Properties predicted by machine learning.

Task: estimate the ML-r2SCAN+U result for Co3Cu4Tc2O9 (P21/c).
Answer: calculated density 6.33 g/cm³

Task: estimate the ML-r2SCAN meta-GGA result for Co15Fe10Hf7Rh2 (No. 5).
Answer: calculated density 10.8 g/cm³